Output of a DFT surrogate (not first-principles results)

## interface between Bi (0001) and TaN-terminated ε-Fe2N-structured Ta$_{2}$N ($\bar{1}$2$\bar{1}$1)
ML-r2SCAN+rVV10 results
remark: this method failed a lab check
interfacial work of adhesion (bounded above by 2γ of the metal): 0.6 J/m^2

## Mo2Ir5Ni2 (C2/m)
ML-DFT-r2SCAN results
V/N: 14 Å³ per atom

## tetragonal Co1 La2 N2 (#139)
ML-r2SCAN+rVV10 results
solar absorptivity of the opaque material: 64 %

## monoclinic Al1 In1 O1 (#14)
ML-DFT-r2SCAN results
average sound velocity: 2.5 km s⁻¹

## orthorhombic Be1 Ca1 Mg1 Sb2 (#36), calculated at 300 K
ML-r2SCAN+rVV10 results
upper cut-off frequency enclosing 50% of the integrated spectral thermal conductivity κ(ω): 48 cm⁻¹

## triclinic Eu1 Li1 O9 P3 (#2)
ML-r2SCAN+rVV10 results
estimated E$_{g}$^dir: 1.0 eV

## monoclinic Ca1 Mg7 Ru3 Sc9 Sr4 (#8)
ML-DFT-r2SCAN results
reflectance at 550 nm: 54 %

## tetragonal Au2 Ge1 Hf1 (#115)
ML-DFT-r2SCAN results
average interband ε₂ between 800 and 2500 nm: 33